Machine-learning estimates for possibly hypothetical materials (not simulated directly).

Calculations on Ca2Zn2Bi3 in C2/m with ML-HSE06 yield a predicted energy band gap of 0.00 eV.
With ML-r2SCAN on a learned potential's paths, we obtain for molybdenum diffusion via vacancies in Cu2MoO5 in No. 2 (ion charge: 2, path: the easiest) a migration barrier E_m of 2.28 eV.
Calculations on Fe and Si on each other's sites in SiFe2O4 in Ima2 (charge: 0) with ML-r2SCAN+U yield an energy cost of swapping two nearby atoms of 2.05 eV.
With ML-r2SCAN with HSE06 band edges, we obtain for Cl_O in CuY3O6 in No. 2 (remark: further charges may be stable) a (+/0) defect level above the top of the valence band of 1.22 eV.
Calculations on AlZnAsS in No. 160 with ML-r2SCAN yield a r2SCAN electronic dielectric constant of 6.80.
Calculations on In0.8125Ga0.1875As/Al0.3125Ga0.6875As on Si0.90625Sn0.09375(001) with ML-HSE06+SOC (remark: this method failed a lab check) yield a valence band offset of In0.8125Ga0.1875As with respect to Al0.3125Ga0.6875As of 0.45 eV.
Calculations on Mg2FeAlMo2O8 in Pmma with ML-r2SCAN+U yield a CBM effective mass of 7.9 m_0.
With ML-r2SCAN+rVV10, we obtain for the Ru(10-10)/monolayer BiOCl contact an ideal work of separation (unrelaxed) of 0.71 J/m².
With ML-RPBE, we obtain for a (001)-oriented Rh7Ni3 surface in No. 12 a DFT-RPBE adsorption energy E_ads of O of 0.45 eV.
Calculations on PtBa2Si2O7 in No. 113 with ML-r2SCAN yield a high-frequency relative permittivity of 3.23.
Calculations on a (0001)-oriented TcCu2I6 surface in No. 148 with ML-r2SCAN+D4 yield a surface energy γ of 0.08 J/m².
Calculations on a PdCoO2(0001)/ThOS(001) junction with ML-r2SCAN+rVV10 (remark: this method failed a lab check) yield a work per unit area to separate the interface into two free surfaces of 2.70 J/m².